These calculated values have been blurred a little, so none is exact

A vacancy–nitrogen defect pair ($\mathrm{V_{O}}$–$\mathrm{N_{O}}$) in cubic yttrium(III) oxide in No. 206 was studied in approximate HSE06, where its binding energy of the complex (($\mathrm{N_{O}}$-$\mathrm{V_{O}}$)$^{2-}$ formed from $\mathrm{N_{O}}^{-}$ + $\mathrm{V_{O}}^{-}$, positive if bound) equals -0.05 eV.
Within approximate HSE06, Fe on Ga's site next to S on O's site in β-Ga2O3 in C2/m (remark: Fe_Ga–S_O(+6) may not be converged; the host may rearrange around Fe_Ga–S_O(+6); S_O(+4) may not be converged; the host may rearrange around S_O(+4)) is found to have a binding energy of the complex (($\mathrm{Fe_{Ga}}$-$\mathrm{S_{O}}$)$^{6+}$ formed from $\mathrm{Fe_{Ga}}^{+}$ + $\mathrm{S_{O}}^{4+}$ + h⁺, positive if bound) of 0.59 eV.
Within approximate HSE06, a germanium–fluorine defect pair ($\mathrm{Ge_{Si}}$–$\mathrm{F_{O}}$) in quartz (silicon(IV) oxide) in No. 154 (remark: the host may rearrange around F_O(0)) is found to have a binding energy of the complex (($\mathrm{F_{O}}$-$\mathrm{Ge_{Si}}$)$^{0}$ formed from $\mathrm{F_{O}}^{0}$ + $\mathrm{Ge_{Si}}^{0}$, positive if bound) of 1.7 eV.
Within approximate HSE06, a silicon–carbon divacancy ($\mathrm{V_{Si}}$–$\mathrm{V_{C}}$) in 4H-carborundum in No. 186 (remark: v_Si can rearrange into a lower defect) is found to have a binding energy of the complex (neutral pair from neutral constituents, positive if bound) of 4.24 eV.
A gallium vacancy ($\mathrm{V_{Ga}}$) in wurtzite gallium mononitride in No. 186 was studied in approximate HSE06, where its triple acceptor level (2−/3−) above E$_{v}$ equals 2.07 eV.
Within approximate HSE06, a lithium–vacancy defect pair ($\mathrm{Li_{i}}$–$\mathrm{V_{Hf}}$) in baddeleyite-type hafnium dioxide (remark: the host may rearrange around v_Hf(-2)) is found to have a binding energy of the complex (($\mathrm{V_{Hf}}$-$\mathrm{Li_{i}}$)$^{-}$ formed from $\mathrm{V_{Hf}}^{2-}$ + $\mathrm{Li_{i}}^{+}$, positive if bound) of 3.09 eV.
A lithium–zinc defect pair ($\mathrm{Li_{i}}$–$\mathrm{Zn_{Si}}$) in elemental silicon-I was studied in approximate HSE06, where its acceptor ionization energy (0/−) equals 0.73 eV.
Within approximate HSE06, a lithium atom occupying a magnesium lattice site ($\mathrm{Li_{Mg}}$) in cubic MgO (magnesium monoxide) in No. 225 is found to have an acceptor ionization energy (0/−) of 0.53 eV.
Within approximate r2SCAN, $\mathrm{V_{Ga}}$-mediated $\mathrm{Y_{Ga}}$ diffusion in zinc-blende gallium monophosphide (charge state -3) is found to have an E$_{m}$ (3D) of 3.04 eV.
Within approximate HSE06, a germanium–carbon defect pair ($\mathrm{Ge_{Si}}$–$\mathrm{C_{N}}$) in beta-trisilicon tetranitride in No. 176 is found to have a binding energy of the complex (($\mathrm{C_{N}}$-$\mathrm{Ge_{Si}}$)$^{+}$ formed from $\mathrm{C_{N}}^{+}$ + $\mathrm{Ge_{Si}}^{0}$, positive if bound) of 0.18 eV.
Within approximate HSE06, Al on La's site next to Y on La's site in hexagonal La2O3 in P-3m1 is found to have a binding energy of the complex (neutral pair from neutral constituents, positive if bound) of 0.13 eV.
W on In's site in InGaZnO4 in P2/m (an ordered alloy) was studied in approximate HSE06 (remark: W_In(+3) may not be converged), where its triple donor level (3+/2+) below E$_{c}$ equals 1.65 eV.
An yttrium–carbon defect pair ($\mathrm{Y_{Al}}$–$\mathrm{C_{O}}$) in alpha-aluminium oxide was studied in approximate HSE06, where its binding energy of the complex (neutral pair from neutral constituents, positive if bound) equals -0.1 eV.
Interstitial gold ($\mathrm{Au_{i}}$) diffusion in zircon-type ZrSiO$_{4}$ (charge state +1) was studied in approximate r2SCAN, where its migration energy along [0 0 1] equals 0.23 eV.
A vacancy–tellurium defect pair ($\mathrm{V_{Ga}}$–$\mathrm{Te_{As}}$) in zinc-blende gallium monoarsenide was studied in approximate HSE06 (remark: v_Ga can rearrange into a lower defect), where its binding energy of the complex (($\mathrm{Te_{As}}$-$\mathrm{V_{Ga}}$)$^{-}$ formed from $\mathrm{Te_{As}}^{+}$ + $\mathrm{V_{Ga}}^{2-}$, positive if bound) equals 1.21 eV.
Within approximate HSE06, a vacancy–sodium defect pair ($\mathrm{V_{F}}$–$\mathrm{Na_{Ca}}$) in fluorite calcium difluoride is found to have a double acceptor level (−/2−) above E$_{v}$ of 9.16 eV.
Within approximate HSE06, a gallium–aluminum defect pair ($\mathrm{Ga_{Sn}}$–$\mathrm{Al_{Sn}}$) in rutile tin(IV) oxide in No. 136 is found to have a binding energy of the complex (Fermi level at the conduction band minimum, positive if bound) of -0.54 eV.
Within approximate r2SCAN, Cu migration by the vacancy mechanism in Co in P63/mmc (hcp, on Co's site, paired with a vacancy of Co) is found to have an E$_{m}$ (3D) of 0.71 eV.
A nitrogen–oxygen defect pair ($\mathrm{N_{i}}$–$\mathrm{O_{N}}$) in 2H-aluminium nitride was studied in approximate HSE06 (remark: O_N–N_i(+2) is lower with its parts further apart; the host may rearrange around O_N–N_i(+2); the host may rearrange around O_N–N_i(+1)), where its double donor level (2+/+) above E$_{v}$ equals 0.66 eV.
A vacancy of As next to a vacancy of Ga in CuAu-I ordered InGaAs2 in P-4m2 (an ordered alloy) was studied in approximate HSE06 (remark: v_Ga can rearrange into a lower defect), where its binding energy of the complex (($\mathrm{V_{As}}$-$\mathrm{V_{Ga}}$)$^{0}$ formed from $\mathrm{V_{As}}^{+}$ + $\mathrm{V_{Ga}}^{-}$, positive if bound) equals 2.11 eV.
Within approximate HSE06, a vacancy–boron defect pair ($\mathrm{V_{Si}}$–$\mathrm{B_{Si}}$) in zinc-blende SiGe (an ordered alloy) (remark: B_Si–v_Si can rearrange into a lower defect) is found to have an acceptor ionization energy (0/−) of 0.07 eV.
A nitrogen–boron divacancy ($\mathrm{V_{N}}$–$\mathrm{V_{B}}$) in hexagonal boron nitride was studied in approximate HSE06 (remark: v_B can rearrange into a lower defect), where its binding energy of the complex (neutral pair from neutral constituents, positive if bound) equals 6.55 eV.
A vacancy–fluorine defect pair ($\mathrm{V_{Hf}}$–$\mathrm{F_{O}}$) in monoclinic HfZrO$_{4}$ (hafnium zirconate) in No. 7 (an ordered alloy) was studied in approximate HSE06 (remark: F_O–v_Hf(+1) can rearrange into a lower defect; the host may rearrange around F_O–v_Hf(+1); the host may rearrange around F_O–v_Hf(0); F_O–v_Hf can rearrange into a lower defect), where its donor level (+/0) above E$_{v}$ equals 0.92 eV.
Within approximate HSE06, a vacancy–boron defect pair ($\mathrm{V_{N}}$–$\mathrm{B_{Si}}$) in orthorhombic Si$_{2}$N$_{2}$O (disilicon dinitride oxide) in No. 36 (remark: B_Si–v_N can rearrange into a lower defect; v_N can rearrange into a lower defect) is found to have a binding energy of the complex (($\mathrm{B_{Si}}$-$\mathrm{V_{N}}$)$^{2-}$ formed from $\mathrm{B_{Si}}^{-}$ + $\mathrm{V_{N}}^{-}$, positive if bound) of -1.25 eV.
Within approximate r2SCAN, interstitial hafnium ($\mathrm{Hf_{i}}$) diffusion in monoclinic zirconium oxide (charge state +4) is found to have a migration energy along [1 0 0] of 1.85 eV.
Within approximate HSE06, a zinc–zinc defect pair ($\mathrm{Zn_{In}}$–$\mathrm{Zn_{In}}$) in bixbyite indium sesquioxide is found to have a binding energy of the complex (Fermi level in the middle of the gap, positive if bound) of 0.12 eV.
A phosphorus–lanthanum defect pair ($\mathrm{P_{Si}}$–$\mathrm{La_{Hf}}$) in tetragonal HfSiO$_{4}$ (hafnium(IV) silicate) in No. 141 was studied in approximate HSE06 (remark: La_Hf–P_Si(-4) has rearranged away from the named sites; some electrons of La_Hf–P_Si(-4) may be the host's own; La_Hf–P_Si(-4) may not be converged; some electrons of P_Si(-5) may be the host's own; P_Si(-5) may not be converged), where its binding energy of the complex (Fermi level at the conduction band minimum, positive if bound) equals -1.14 eV.
Within approximate HSE06, a vacancy–fluorine defect pair ($\mathrm{V_{O}}$–$\mathrm{F_{O}}$) in α-quartz germanium oxide is found to have a transition level (+/−) below E$_{c}$ of 1.47 eV.
Interstitial sulfur ($\mathrm{S_{i}}$) diffusion in rhombohedral lithium metatantalate (charge state +2) was studied in approximate r2SCAN, where its E$_{m}$ (3D) equals 0.88 eV.
Within approximate r2SCAN, $\mathrm{V_{Ta}}$-mediated $\mathrm{Zr_{Ta}}$ diffusion in rock-salt tantalum(IV) carbide is found to have an E$_{m}$ (3D) of 5.7 eV.